These calculated values have been blurred a little, so none is exact

monoclinic HfO2 (P2_1/c, no. 14), vacancy–Sr complex (V_O–Sr_Hf)
functional: approximate DFT-HSE06
binding energy (positive if they attract) (Sr_Hf(-2) + v_O(+2) → Sr_Hf–v_O(0)): 1.98 eV